These calculated values have been blurred a little, so none is exact.

[approximate HSE06] The E(0/+) - E_VBM for a defect pair of H at an interstitial site and a substitutional Ca impurity at the Ga site (H_i–Ca_Ga) in monoclinic Ga2O3 is about 1.11 eV.
Note on Al on Zr's site next to Hf on Zr's site in monoclinic ZrO2 (P21/c): acceptor ionization energy (−/0) with approximate PBE0 is 1.39 eV.
As for F at an interstitial site (F_i) in Si, the E(−/+) - E_VBM with approximate HSE06 comes out at 0.5 eV.
Applied to a defect pair of H at an interstitial site and antisite B on the N sublattice (H_i–B_N) in h-BN (P63/mmc), approximate r2SCAN gives the E(0/+) - E_VBM as about 0.36 eV.
Checked the approximate PBE0 E(0/2+) - E_VBM for a defect pair of a substitutional N impurity at the O site and a substitutional Ge impurity at the La site (N_O–Ge_La) in A-La2O3 and got 2.2 eV.
Next is a defect pair of a substitutional Na impurity at the Cu site and a substitutional N impurity at the O site (Na_Cu–N_O) in cuprite (Cu2O), where approximate r2SCAN puts the acceptor ionization energy (−/0) at 0.08 eV.
The approximate r2SCAN functional places the E(2−/0) - E_VBM for a defect pair of a substitutional As impurity at the Si site and a substitutional Al impurity at the Si site (As_Si–Al_Si) in α-quartz SiO2 at about 4.30 eV.
Result for a native O interstitial (O_i) in α-Al2O3 (R-3c), approximate HSE06 level, E(2−/0) - E_VBM: 4.09 eV.
Using approximate HSE06, we find that the E(2−/+) - E_VBM for a defect pair of a substitutional N impurity at the O site and a substitutional Ga impurity at the Hf site (N_O–Ga_Hf) in monoclinic HfZrO4 (Pc, long-range-ordered alloy) is about 2.23 eV.
Approximate PBE0 predicts the acceptor ionization energy (−/0) for a defect pair of a Hf-site vacancy and a substitutional F impurity at the O site (V_Hf–F_O) in orthorhombic HfO2 (Pca21) (remark: the host may rearrange around F_O–v_Hf(0); F_O–v_Hf can rearrange into a lower defect) to be 2.8 eV.
Applied to a B-site vacancy (V_B) in h-BN (P63/mmc) (remark: v_B can rearrange into a lower defect), approximate r2SCAN gives the acceptor ionization energy (−/0) as 1.01 eV.
This section concerns a defect pair of H at an interstitial site and a substitutional Al impurity at the Si site (H_i–Al_Si) in sinoite (Si2N2O), whose E(0/+) - E_VBM in approximate HSE06 is about -0.4 eV.
For a defect pair of an O-site vacancy and a substitutional Mg impurity at the Al site (V_O–Mg_Al) in sapphire (Al2O3), approximate r2SCAN gives the acceptor ionization energy (−/0) as 3.98 eV.
Estimated acceptor ionization energy (−/0) for B on Si's site next to interstitial C in 4H-SiC (P63mc) (approximate r2SCAN): about 2.5 eV.
